Within ML-r2SCAN, Sc6Co15Ni6Sn2B12 (space group R-3m) is found to have a G of 115 GPa.
TlGaS2 (space group I4/mcm) was studied in ML-r2SCAN+rVV10, where its electron effective mass m* equals 0.34 m_0.
Within ML-r2SCAN, quasi-harmonic to first order, Y3WN5 (space group P21/m) is found to have an α_V/3 at 300 K (r2SCAN) of 6.8 ppm/°C.
Within ML-r2SCAN, a (001)-oriented surface of ThCr2Si2-type TbIr2Si2 is found to have an electron work function of 2.77 eV.
HfOs/BAs (001) was studied in ML-r2SCAN, where its energy per unit interface area equals 1.18 J/m².
A (010)-oriented surface of Ti2WO6 (space group Pmn21) (from the bulk band edges) was studied in ML-HSE06, where its VBM depth below vacuum equals 5.67 eV.
Within ML-r2SCAN+rVV10, a (110)-oriented surface of Lu4In6Ni2P11 (space group Pbcm) is found to have a specific surface energy of 1.13 J/m².
amorphous Ga24Si5Te31S40 was studied in ML-r2SCAN+rVV10 (remark: a learned potential made the glass), where its Young's modulus E equals 26.6 GPa.
Within ML-r2SCAN+rVV10, KBa2MnPb2I11 (space group P-1) is found to have a G of 7.1 GPa.
Sr2NiC (space group I-42d) was studied in ML-r2SCAN, where its enthalpy of formation equals -0.03 eV atom⁻¹.
Sr11AsSb9 (space group Iba2) was studied in ML-HSE06, where its estimated VBM–CBM gap equals 1.02 eV.
Within ML-r2SCAN, ZrAuSn2 (space group P4/nmm) is found to have an incompressibility of 102 GPa.
Ca5Y2O8 (space group C2/m) was studied in ML-HSE06, where its estimated VBM–CBM gap equals 5.31 eV.
Within an ML model of the study of a defect (r2SCAN, against HSE06's band edges), Au on Al's site in AlN (space group F-43m) (remark: further charges may be stable) is found to have a defect formation energy E_f (E_F at midgap, most favorable chemical potentials) of 6.36 eV.
bilayer CdCeI6 was studied in ML-r2SCAN+rVV10 (remark: this method failed a lab check), where its work of separation equals 0.235 J/m².
Within ML-r2SCAN with HSE06 band edges, AuGa2 on AlGaN2(0001) (remark: this method failed a lab check) is found to have an electron barrier height of 1.61 eV.